Predictions of a model fitted to DFT (not simulated directly):

When an AuCo/amorphous SiO$_{2}$ gate stack is calculated with ML-r²SCAN (remark: a learned potential made the glass), the unrelaxed work of separation is 0.07 J/m^2.